Properties predicted by machine learning for possibly hypothetical materials.

Crystal & Space group & Method & Result \\
\hline
orthorhombic ZrNiMg$_{2}$ & Cmcm & ML-r2SCAN & average linear thermal expansion coefficient at room temperature 12.7 ×10⁻⁶ K⁻¹ \\
hexagonal Mg$_{2}$OF$_{5}$ & P6$_{3}$/mcm & ML-r2SCAN, quasi-harmonic to first order & average linear CTE at room temperature (r2SCAN) 16.0 ×10⁻⁶ K⁻¹ \\
tetragonal Fe$_{4}$N$_{5}$ & I4/m & ML-r2SCAN & average linear thermal expansion coefficient at room temperature 9.4 ×10⁻⁶ K⁻¹ \\
trigonal MnHf$_{2}$N$_{3}$ & P$\bar{3}$m1 & ML-r2SCAN, quasi-harmonic to first order & average linear CTE at room temperature (r2SCAN) 8.8 ×10⁻⁶ K⁻¹ \\
tetragonal Y$_{3}$Zn$_{2}$ & P4/mbm & ML-r2SCAN & average linear thermal expansion coefficient at room temperature 12.7 ×10⁻⁶ K⁻¹ \\
cubic Y$_{3}$NbSe$_{4}$ & P$\bar{4}$3m & ML-r2SCAN, quasi-harmonic to first order & average linear CTE at room temperature (r2SCAN) 9.4 ×10⁻⁶ K⁻¹ \\
monoclinic Ga$_{2}$Ti$_{2}$O$_{7}$ & P2/m & ML-r2SCAN, quasi-harmonic to first order & average linear CTE at room temperature (r2SCAN) 5.1 ×10⁻⁶ K⁻¹ \\
orthorhombic Y$_{5}$Au$_{3}$ & Pnma & ML-r2SCAN, quasi-harmonic to first order & average linear CTE at room temperature (r2SCAN) 11.8 ×10⁻⁶ K⁻¹ \\
orthorhombic HfFeIr & Imma & ML-r2SCAN, quasi-harmonic to first order & average linear CTE at room temperature (r2SCAN) 7.3 ×10⁻⁶ K⁻¹ \\
tetragonal W$_{2}$Mg$_{2}$Ga$_{3}$ & I4/mmm & ML-r2SCAN, quasi-harmonic to first order & average linear CTE at room temperature (r2SCAN) 11.8 ×10⁻⁶ K⁻¹ \\
ZrMnC2 & P4/nmm & ML-r2SCAN, quasi-harmonic to first order & average linear CTE at room temperature (r2SCAN) 6.7 ×10⁻⁶ K⁻¹ \\
Ti3Te & Cmcm & ML-r2SCAN & average linear thermal expansion coefficient at room temperature 10.9 ×10⁻⁶ K⁻¹ \\
monoclinic CuCoVO$_{6}$ & P2$_{1}$ & ML-r2SCAN & average linear thermal expansion coefficient at room temperature 8.2 ×10⁻⁶ K⁻¹ \\
monoclinic CsGdMnS$_{3}$ & C2/c & ML-r2SCAN & average linear thermal expansion coefficient at room temperature 15.4 ×10⁻⁶ K⁻¹ \\
tetragonal Be$_{6}$In$_{2}$Ga$_{3}$Cu$_{3}$S$_{15}$ & I$\bar{4}$2m & ML-r2SCAN & average linear thermal expansion coefficient at room temperature 7.9 ×10⁻⁶ K⁻¹ \\
tetragonal CsSbAs & I$\bar{4}$ & ML-r2SCAN+rVV10 & average linear thermal expansion coefficient at room temperature 24.7 ×10⁻⁶ K⁻¹ \\
tetragonal Cd$_{2}$SiO$_{4}$ & I$\bar{4}$ & ML-r2SCAN, quasi-harmonic to first order & average linear CTE at room temperature (r2SCAN) 3.3 ×10⁻⁶ K⁻¹ \\
tetragonal RbBaCaH$_{3}$S & P4/nmm & ML-r2SCAN+rVV10 & average linear thermal expansion coefficient at room temperature 20.4 ×10⁻⁶ K⁻¹ \\
monoclinic Mg$_{3}$Sn$_{2}$Sb$_{2}$AsP & P2$_{1}$ & ML-r2SCAN, quasi-harmonic to first order & average linear CTE at room temperature (r2SCAN) 6.5 ×10⁻⁶ K⁻¹ \\
rhombohedral Mn$_{3}$Be$_{2}$Se$_{5}$ & R3m & ML-r2SCAN & average linear thermal expansion coefficient at room temperature 6.3 ×10⁻⁶ K⁻¹ \\
monoclinic In$_{7}$Si$_{2}$ & P2$_{1}$/m & ML-r2SCAN, quasi-harmonic to first order & average linear CTE at room temperature (r2SCAN) 19.9 ×10⁻⁶ K⁻¹ \\
tetragonal TlRaO$_{3}$ & I4/mcm & ML-r2SCAN, quasi-harmonic to first order & average linear CTE at room temperature (r2SCAN) 19.3 ×10⁻⁶ K⁻¹ \\
rhombohedral KIn$_{5}$SiTe$_{4}$O$_{6}$ & R$\bar{3}$m & ML-r2SCAN+rVV10 & average linear thermal expansion coefficient at room temperature 11.9 ×10⁻⁶ K⁻¹ \\
tetragonal Ca$_{6}$Ir$_{4}$O$_{13}$ & P4/nmm & ML-r2SCAN & average linear thermal expansion coefficient at room temperature 8.4 ×10⁻⁶ K⁻¹ \\